Estimated by a model fitted to DFT

## wurtzite AlN, extra, interstitial Cr atom beside a Ta_Al substitution
estimated HSE06 results
charge-conserving binding energy for Ta_Al(0) + Cr_i(0) → Ta_Al–Cr_i(0): 1.45 eV

## LiTaO3 (space group R3c), Ga(i)^+3, rhombohedral
ML-HSE06 results
activation energy for migration: 2.04 eV

## germanium, Co on Ge's site next to Li on Ge's site
ML-HSE06 results
binding energy in the neutral charge state: 1.15 eV

## β-Ga2O3, single Hf atom replacing Ga with substitutional Mo on the Ga site as its nearest neighbour
ML-predicted HSE06 results
remark: shallow levels aren't counted
ε(+3/+2) − E_V: 1.69 eV

## monoclinic ZrO2 (space group P21/c), Al-on-Zr substitution adjacent to the Fe_Zr substitutional defect
ML-predicted HSE06 results
binding energy (positive if they attract) (Al_Zr(+1) + Fe_Zr(+1) → Al_Zr–Fe_Zr(+2)): 0.36 eV

## α-quartz GeO2 (space group P3121), Se_O-Fe_i pair
ML-predicted HSE06 results
stabilization energy of the pair in Se_O(0) + Fe_i(+1) → Se_O–Fe_i(+1): 0.25 eV

## hexagonal La2O3 (space group P-3m1), nearest-neighbor pair of a beryllium atom at an interstitial site and lanthanum in place of one oxygen atom
ML-HSE06 results
remark: shallow levels aren't counted
transition level for +8/+7 relative to the VBM: 0.17 eV

## α-quartz SiO2 (space group P3221), Sn in place of one Si atom beside Be in place of one Si atom
estimated HSE06 results
remark: shallow levels aren't counted
transition level below conduction band (+1/0): 7.58 eV

## zircon (ZrSiO4), W at a site normally held by Si in the first coordination shell of the Cl-on-O substitution
estimated HSE06 results
binding energy, neutral complex from neutral partners: 1.27 eV

## wurtzite GaN (space group P63mc), S_N-Cl_i complex
surrogate HSE06 results
binding energy (positive if they attract) (between neutral defects): 1.21 eV

## Y2O3 (space group Ia-3), Pt in interstitial configuration in charge state +1, bixbyite
ML-r2SCAN results
migration barrier: 1.11 eV

## diamond cubic Si, S_Si-Co_i pair
ML-predicted HSE06 results
binding energy of the pair in charge state +1: 0.9 eV

## ceria (CeO2) (space group Fm-3m), complex of the O vacancy and a vacant O site
ML-predicted HSE06 results
energy released by the reaction v_O(0) + v_O(0) → v_O–v_O(0): 0.15 eV

## 3C-SiC, Zn on the C sublattice adjacent to substitutional B on the Si site
estimated HSE06 results
binding energy (positive if they attract) (B_Si(-1) + Zn_C(-1) → B_Si–Zn_C(-2)): 0.75 eV

## wurtzite ZnO (space group P63mc), nearest-neighbour configuration of a single Si atom replacing Zn and a single Te atom replacing O
estimated HSE06 results
pair binding energy (Si_Zn(+2) + Te_O(0) → Si_Zn–Te_O(+2)): -0.13 eV

## alpha-Al2O3, Sn at a site normally held by Al in the first coordination shell of Sn substituting for Al
ML-estimated HSE06 results
binding energy associated with Sn_Al(-1) + Sn_Al(+1) → Sn_Al–Sn_Al(0): 0.96 eV

## crystalline InGaZnO4, with Ga and Zn ordered in rows, Ti_In-V_In pair
estimated HSE06 results
association energy for Ti_In(+1) + v_In(-2) → Ti_In–v_In(-1): 1.12 eV

## SnO2 (space group P42/mnm), +3 state of interstitial Zr atoms, rutile
estimated HSE06 results
migration barrier: 1.34 eV

## bulk hexagonal BN, nearest-neighbor pair of a Na interstitial and N on the B site
ML-predicted HSE06 results
binding energy (positive if they attract) (N_B(-1) + Na_i(-1) → N_B–Na_i(-2)): 3.01 eV

## InGaAs2 (space group P-4m2), H_i, q = -1, ordered zinc-blende
estimated r2SCAN results
long-range migration barrier: 0.77 eV

## Cu2O (space group Pn-3m), Na on the Cu site next to a Ni_i interstitial
ML-predicted HSE06 results
remark: shallow levels aren't counted
+1/0 thermodynamic level (from VBM): 0.91 eV

## GaP, interstitially diffusing N carrying total charge +1, zinc-blende
surrogate r2SCAN results
energy barrier for diffusion (excluding formation): 1.47 eV

## zinc-blende GaSb, C on Ga's site next to Si on Ga's site
surrogate HSE06 results
neutral complex dissociation energy: 0.52 eV

## cubic GaAs, complex of Cl replacing an As atom and Ga substituting for As
estimated HSE06 results
remark: shallow levels aren't counted
transition level above valence band (+1/0): 0.24 eV